ML-r2SCAN+rVV10 gives SnCd4Na4Ba2Se15 (space group No. 2) a hole eff. mass of 1.99 m_0.

ML-r2SCAN+rVV10 gives C3H7NO5 (space group P21/c) a hole eff. mass of 9.1 m_0.

ML-HSE06 + spin-orbit coupling predicts that the junction between In0.8125Ga0.1875P0.625Sb0.375 and GaAs0.25Sb0.75 (substrate: InP0.5625Sb0.4375(001)) (remark: this method failed a lab check) has a band offset CBM(GaAs0.25Sb0.75) − CBM(In0.8125Ga0.1875P0.625Sb0.375) of 0.12 eV.

ML-DFT-r2SCAN gives TiV on amorphous HfSiO4 (remark: a learned potential made the glass) a W_sep (unrelaxed) of 2.97 J m-2.

ML-DFT-HSE06 gives Ga4Ni4AgTe10 (space group P3m1) a predicted E_gap of 0.00 eV.

ML-r2SCAN+rVV10 with HSE06 band edges gives Hg on Cd's site in HgCdS2 (space group Pna21) (in the growth that favours it most) (remark: further charges may be stable) a defect formation energy E^f for a mid-gap Fermi level of 0.07 eV.

ML-DFT-r2SCAN predicts that InU12Li9Sr7O41 (space group No. 204) has a predicted E_gap of 0.64 eV.

ML-r2SCAN+rVV10 predicts that SnCdNa2Se4 (space group No. 215) has a bulk elastic modulus of 29.4 GPa.